Learned estimates of DFT results for possibly hypothetical materials (not calculations):

monoclinic Sc2VGa2Fe2S7(12-1) surface (P2_1/m, no. 11) by an ML model of the study of adsorption in HSE06 (starting from r2SCAN's structures) -> hybrid-DFT (HSE06) adsorption energy for *F -0.99 eV
monoclinic Mn4Cu2O(011) surface (P2_1/m, no. 11) by an ML model of the study of adsorption in HSE06+D4 (starting from r2SCAN's structures) -> ΔE_N* (HSE06+D4) -0.98 eV
trigonal CdSb2(01-14) surface (P-3m1, no. 164) by ML-RPBE -> adsorption energy of atomic sulfur at the GGA-RPBE level -0.04 eV
tetragonal Cu2SnAs3(102) surface (P-4m2, no. 115) by an ML model of the study of adsorption in HSE06 (starting from r2SCAN's structures) -> hybrid-DFT (HSE06) adsorption energy for *H -0.31 eV
monoclinic ZnSnV2O8(010) surface (C2/c, no. 15) by ML-RPBE -> adsorption energy of atomic hydrogen at the GGA-RPBE level -0.71 eV
Tc2FeAl3 (Pmmm), (111) surface by ML-RPBE -> adsorption energy of atomic hydrogen at the GGA-RPBE level -0.53 eV
rhombohedral U2SbTe(10-14) surface (R-3m, no. 166) by ML-RPBE -> adsorption energy of atomic oxygen at the GGA-RPBE level -1.39 eV
trigonal KW12B8Se8(01-11) surface (P-3m1, no. 164) by ML-RPBE -> adsorption energy of atomic oxygen at the GGA-RPBE level -0.17 eV